Learned estimates of DFT results for known or invented materials.

According to ML-r²SCAN, Au1 Ca2 Mg1 (space group Cmcm, No. 63) has an interband ε2 (0.75 eV) of 45.6.

At the ML-r²SCAN level, CaRhGe3 (space group Pm) shows an interband ε2 (0.75 eV) of 52.

According to ML-r²SCAN, Co2 Rh1 Ti3 (space group P4/mmm, No. 123) has an interband ε2 (0.75 eV) of 37.8.

According to ML-r²SCAN, Cu1 Mg14 Rh1 (space group Amm2, No. 38) has an interband ε2 (0.75 eV) of 85.

At the ML-r²SCAN level, Ir5 Ta4 Ti1 (space group P4/mmm, No. 123) shows an interband ε2 (0.75 eV) of 23.2.

At the ML-r²SCAN level, Au1 Ga1 Mn2 (space group P4mm, No. 99) shows an interband ε2 (0.75 eV) of 41.9.

According to ML-r²SCAN, Ni1 Ta15 (space group Pm-3m, No. 221) has an interband ε2 (0.75 eV) of 54.

At the ML-r²SCAN level, Ga2 Pt1 Y2 Zn1 (space group Pmm2, No. 25) shows an interband ε2 (0.75 eV) of 38.6.

According to ML-r2SCAN+rVV10, Ru1 Si4 (space group C2/c, No. 15) has an interband ε2 (0.75 eV) of 12.4.

At the ML-r²SCAN level, La3PtSi2 (space group Immm) shows an interband ε2 (0.75 eV) of 30.1.

At the ML-r²SCAN level, Ge1 Hf1 Tl6 (space group P4/mmm, No. 123) shows an interband ε2 (0.75 eV) of 82.

At the ML-r²SCAN level, Al1 Nb2 Y1 Zr1 (space group Pmmm, No. 47) shows an interband ε2 (0.75 eV) of 59.

According to ML-r²SCAN, BaIrSn2 (space group Cmcm) has an interband ε2 (0.75 eV) of 29.0.

According to ML-r2SCAN+rVV10, Se3 Si1 Te3 Y8 (space group R-3m, No. 166) has an interband ε2 (0.75 eV) of 29.5.

At the ML-r²SCAN level, Ag1 Al5 Os4 (space group P4/mmm, No. 123) shows an interband ε2 (0.75 eV) of 28.3.

At the ML-r²SCAN level, Pd3 Pt1 Sn4 Y2 (space group P-4m2, No. 115) shows an interband ε2 (0.75 eV) of 28.1.

At the ML-r²SCAN level, Cr1 Mn2 V1 (space group P4/mmm, No. 123) shows an interband ε2 (0.75 eV) of 13.4.

According to ML-r²SCAN, Ag8 In4 Si1 (space group Pmm2, No. 25) has an interband ε2 (0.75 eV) of 87.

According to ML-r²SCAN, Y3NbSiPdPt13 (space group P4/mmm) has an interband ε2 (0.75 eV) of 31.5.

According to ML-r²SCAN, Mo2AlB (space group P63/mmc) has an interband ε2 (0.75 eV) of 23.3.

According to ML-r²SCAN, CuPt2Zn4 (space group P-3m1) has an interband ε2 (0.75 eV) of 56.

At the ML-r²SCAN level, ScAgAu2Al2 (space group P-3m1) shows an interband ε2 (0.75 eV) of 42.2.

According to ML-r²SCAN, CaNbNi (space group Cmcm) has an interband ε2 (0.75 eV) of 33.0.

At the ML-r²SCAN level, Al6 Ga1 La6 Mg1 (space group Cmcm, No. 63) shows an interband ε2 (0.75 eV) of 44.2.

According to ML-r²SCAN, LaZn2GaGe (space group Imm2) has an interband ε2 (0.75 eV) of 49.1.

According to ML-r²SCAN, B1 Mo1 Zr1 (space group Cmcm, No. 63) has an interband ε2 (0.75 eV) of 31.8.

According to ML-r²SCAN, Ga3 Ir4 Mg1 (space group P4/mmm, No. 123) has an interband ε2 (0.75 eV) of 15.1.

According to ML-r²SCAN, Ge6 Hf1 Ti2 (space group C222, No. 21) has an interband ε2 (0.75 eV) of 34.9.

According to ML-r²SCAN, Ga1 Rh2 Ru6 (space group C2/m, No. 12) has an interband ε2 (0.75 eV) of 121.

According to ML-r²SCAN, Cu2 Ir11 Mg3 Zr2 (space group R-3m, No. 166) has an interband ε2 (0.75 eV) of 72.

According to ML-r²SCAN, Ga1 In2 Ir9 (space group P4/mmm, No. 123) has an interband ε2 (0.75 eV) of 64.

At the ML-r²SCAN level, Ta4W3Pt (space group Pmmm) shows an interband ε2 (0.75 eV) of 59.